Surrogate-model predictions

estimated HSE06 hybrid DFT run on monoclinic ZrO2 (P2_1/c, No. 14), Si at the Zr position complexed with In at the Zr position (remark: shallow levels aren't counted) finished: (1+/0) defect level above the top of the valence band = 0.58 eV
ML-predicted HSE06 hybrid DFT run on HfO2 (Pca2_1, No. 29), Ta at the Hf position complexed with Sc at the Hf position (remark: shallow levels aren't counted) finished: (0/1-) defect level above the top of the valence band = 4.85 eV
estimated HSE06 hybrid DFT run on 4H-SiC, F at the C position complexed with Cl at the C position (remark: shallow levels aren't counted) finished: (3+/2+) defect level above the top of the valence band = 1.5 eV
ML-estimated HSE06 hybrid DFT run on HfZrO4 (Pc, No. 7), S at the O position complexed with P at the Hf position, an ordered alloy (remark: shallow levels aren't counted) finished: (1+/1-) defect level above the top of the valence band = 4.42 eV
surrogate HSE06 hybrid DFT run on β-Si3N4, Fe interstitial complexed with C at the Si position (remark: shallow levels aren't counted) finished: (2-/3-) defect level above the top of the valence band = 5.01 eV
surrogate HSE06 hybrid DFT run on beta-Ga2O3, Cu interstitial complexed with Ta at the Ga position (remark: shallow levels aren't counted) finished: (1+/1-) defect level above the top of the valence band = 4.13 eV
surrogate HSE06 hybrid DFT run on wurtzite GaN (P63mc), Si on Ga's site next to a vacancy of Ga (remark: shallow levels aren't counted) finished: (1+/0) defect level above the top of the valence band = 0.96 eV
estimated HSE06 hybrid DFT run on antiferrodistortive SrTiO3, Co interstitial complexed with P at the O position (remark: shallow levels aren't counted) finished: (3+/2+) defect level above the top of the valence band = 1.98 eV
ML-HSE06 hybrid DFT run on 2H-WSe2 (P6_3/mmc, No. 194), O at the Se position complexed with In at the W position (remark: shallow levels aren't counted) finished: (0/1-) defect level above the top of the valence band = 0.18 eV
estimated HSE06 hybrid DFT run on rutile GeO2 (P4_2/mnm, No. 136), Li interstitial complexed with a K interstitial (remark: shallow levels aren't counted) finished: (2+/0) defect level above the top of the valence band = 3.73 eV
ML-HSE06 hybrid DFT run on wurtzite ZnO, Co interstitial complexed with Si at the Zn position (remark: shallow levels aren't counted) finished: (3+/1+) defect level above the top of the valence band = 2.35 eV
ML-estimated HSE06 hybrid DFT run on diamond cubic Si (Fd-3m), interstitial C next to interstitial Cu (remark: shallow levels aren't counted) finished: (0/1-) defect level above the top of the valence band = 0.8 eV
ML-predicted HSE06 hybrid DFT run on bixbyite In2O3 (Ia-3), La on In's site next to Li on In's site (remark: shallow levels aren't counted) finished: (1-/2-) defect level above the top of the valence band = 1.53 eV
estimated HSE06 hybrid DFT run on HfSiO4 (I41/amd), Ge on Si's site next to Sn on Si's site (remark: shallow levels aren't counted) finished: (0/2-) defect level above the top of the valence band = 5.65 eV
ML-predicted HSE06 hybrid DFT run on theta-Al2O3 (C2/m, No. 12), S at the O position complexed with Mg at the Al position (remark: shallow levels aren't counted) finished: (4+/2+) defect level above the top of the valence band = 0.81 eV
estimated HSE06 hybrid DFT run on diamond-cubic Ge, substitutional Te dopant complexed with a substitutional S dopant (remark: shallow levels aren't counted) finished: (2+/0) defect level above the top of the valence band = 0.65 eV
estimated HSE06 hybrid DFT run on zinc-blende SiGe (F-43m), Lu on Ge's site next to Zn on Si's site, an ordered alloy (remark: shallow levels aren't counted) finished: (1+/0) defect level above the top of the valence band = 0.03 eV
ML-predicted HSE06 hybrid DFT run on cubic Y2O3, Nb at the Y position complexed with Hf at the Y position (remark: shallow levels aren't counted) finished: (0/1-) defect level above the top of the valence band = 5.37 eV
ML-HSE06 hybrid DFT run on C (Fd-3m), interstitial H next to interstitial Li (remark: shallow levels aren't counted) finished: (2+/1+) defect level above the top of the valence band = 0.16 eV
ML-predicted HSE06 hybrid DFT run on InGaZnO4 (P2/m), Na on Zn's site next to Sr on Zn's site, an ordered alloy (remark: shallow levels aren't counted) finished: (0/1-) defect level above the top of the valence band = 0.6 eV
estimated HSE06 hybrid DFT run on rutile TiO2, Sc at the Ti position complexed with Al at the Ti position (remark: shallow levels aren't counted) finished: (0/2-) defect level above the top of the valence band = 0.62 eV
ML-predicted HSE06 hybrid DFT run on wurtzite AlN (P6_3mc, No. 186), P at the N position complexed with In at the Al position (remark: shallow levels aren't counted) finished: (1+/0) defect level above the top of the valence band = 1.03 eV
surrogate HSE06 hybrid DFT run on ceria (CeO2), K at the Ce position complexed with Be at the Ce position (remark: shallow levels aren't counted) finished: (1-/2-) defect level above the top of the valence band = 1.4 eV
ML-HSE06 hybrid DFT run on cuprite (Cu2O), Te at the O position complexed with Br at the O position (remark: shallow levels aren't counted) finished: (1+/1-) defect level above the top of the valence band = 1.22 eV
surrogate HSE06 hybrid DFT run on sinoite (Si2N2O), Ga at the N position complexed with C at the Si position (remark: shallow levels aren't counted) finished: (1+/0) defect level above the top of the valence band = 2.24 eV
ML-estimated HSE06 hybrid DFT run on CuAu-I ordered InGaAs2 (P-4m2, No. 115), Sr at the In position complexed with Mg at the Ga position, an ordered alloy (remark: shallow levels aren't counted) finished: (1-/2-) defect level above the top of the valence band = 0.29 eV
ML-estimated HSE06 hybrid DFT run on GaSb-I, Li interstitial complexed with P at the Sb position (remark: shallow levels aren't counted) finished: (1+/1-) defect level above the top of the valence band = 0.74 eV
estimated HSE06 hybrid DFT run on MgO (Fm-3m), Li on Mg's site next to Te on O's site (remark: shallow levels aren't counted) finished: (3+/2+) defect level above the top of the valence band = 0.98 eV
estimated HSE06 hybrid DFT run on rhombohedral perovskite LaAlO3, Mg at the Al position complexed with Ba at the La position (remark: shallow levels aren't counted) finished: (2+/1+) defect level above the top of the valence band = 0.09 eV
surrogate HSE06 hybrid DFT run on alpha-quartz SiO2 (P3221), Ca on Si's site next to N on O's site (remark: shallow levels aren't counted) finished: (2+/1+) defect level above the top of the valence band = 1.45 eV
ML-estimated HSE06 hybrid DFT run on zinc-blende GaP (F-43m, No. 216), P vacancy complexed with Zr at the Ga position (remark: shallow levels aren't counted) finished: (0/1-) defect level above the top of the valence band = 1.47 eV
estimated HSE06 hybrid DFT run on cubic GaAs, vanadium interstitial complexed with Na at the Ga position (remark: shallow levels aren't counted) finished: (0/1-) defect level above the top of the valence band = 1.04 eV